Ti<sub>2</sub>O<sub>7</sub>S [P2/c, no. 13] / ML-r2SCAN meta-GGA / E<sub>f</sub> -2.50 eV atom⁻¹
Ce<sub>3</sub>MgN<sub>4</sub> [Cmmm, no. 65] / ML-r²SCAN+rVV10 / shear modulus μ 73 GPa
Nb<sub>5</sub>Ge<sub>3</sub>(110)/Ba<sub>3</sub>V<sub>2</sub>O<sub>8</sub>(0001) Schottky contact / ML-r²SCAN+rVV10 with HSE06 band edges (remark: this method failed a lab check) / electron injection barrier 0.40 eV
crystalline La<sub>3</sub>TiN<sub>4</sub> gate on HfO<sub>2</sub> / ML-r2SCAN meta-GGA (remark: a learned potential made the glass; this method failed a lab check) / effective gate work function φ<sub>m</sub>,eff 3.39 eV
Pb<sub>3</sub>Ir gate on HfSiO<sub>4</sub> / ML-r2SCAN meta-GGA (remark: a learned potential made the glass; this method failed a lab check) / effective gate work function φ<sub>m</sub>,eff 4.23 eV
Fe<sub>2</sub>Mg<sub>6</sub>O<sub>9</sub> [R-3, no. 148], (2-1-16) facet / ML-r2SCAN meta-GGA / ionization potential (IP) 4.55 eV
ZnCoFe<sub>2</sub> [F-43m, no. 216], (211) facet / ML-r2SCAN meta-GGA / work function 4.23 eV
amorphous silicon barium oxide (Ba/(Si+Ba) = 0.48) / ML-r²SCAN+rVV10 (remark: a learned potential made the glass) / elastic modulus 52.5 GPa